# ML estimates for real and hypothetical materials

| crystal | space group | system | method | diffusion energy barrier [eV] |
|---|---|---|---|---|
| Zn2CoTa2O8 | C2/c | Zn migration by the interstitial mechanism, charge: 2, path: the easiest | ML-HSE06 on a learned potential's paths | 0.85 |
| rhombohedral Ga₆S₁₂W | R-3 | migration of the gallium vacancy, ion charge: 3, path: the easiest | ML-r2SCAN on a learned potential's paths | 0.97 |
| orthorhombic Be₃MoN₄ | Pmn2₁ | beryllium hopping between interstitial positions, ion charge: 2, path: the easiest | ML-r2SCAN on a learned potential's paths | 0.84 |
| Zr4Zn5 | I4/mmm | Zn migration by the interstitial mechanism, path: the easiest | ML-r2SCAN on a learned potential's paths | 0.22 |
| trigonal Bi₆MgS₃Te₉Zn₂ | P3 | bismuth hopping between interstitial positions, ion charge: 3, path: the easiest | ML-r2SCAN+rVV10 on a learned potential's paths | 0.88 |
| tetragonal H₁₅ScTi₄Y₂ | I4/mmm | migration of the hydrogen vacancy, path: the easiest | ML-r2SCAN on a learned potential's paths | 0.65 |
| bixbyite-type O₃Tl₂ | - | migration of the thallium vacancy, ion charge: 3, path: the easiest | ML-r2SCAN on a learned potential's paths | 1.21 |
| Tl3AmS3 | P21/m | S migration by the interstitial mechanism, path: the easiest | ML-r2SCAN+rVV10 on a learned potential's paths | 0.60 |